Throughout this document, values are a machine-learned model's estimates of what the named functional would produce, not calculations or measurements. Some random noise has been added.

In the ML-estimated r2SCAN description of an extra Ta atom between lattice sites at the plane of contact between ZrGe2 and Ge(111) (remark: an idealized interface), the best-site segregation energy is -2.9 eV.
If you need the binding energy (energy released when two neutral defects form a neutral pair) for a substitutional Nb atom in the first coordination shell of interstitial Li in Ge (Fd-3m), ML-estimated HSE06 gives 1.1 eV.
The ML-estimated HSE06 number for the stepwise interstitial binding energy of the complex formed when Ru at an interstitial site joins a complex of one vacancy and four Be on adjoining lattice sites in Si (remark: all defects neutral) is about 2.6 eV.
With the ML-estimated HSE06 functional, the pair binding strength (energy by which the neutral pair lies below its separate neutral constituents) for one Pd atom in place of a host Sc atom with As on the Sc sublattice as its nearest neighbour in bixbyite Sc2O3 works out to 1.44 eV.
The interfacial dopant segregation energy obtained with ML-estimated r2SCAN for an interface between Ni and SiGe(110) containing substitutional C on the Si site (remark: an idealized interface) is -0.8 eV.
We consider one N atom in place of a host Si atom at the interface of Si(110) with an overlayer of PtAl2 (remark: an idealized interface), for which the ML-estimated r2SCAN interfacial segregation energy is -2.9 eV.
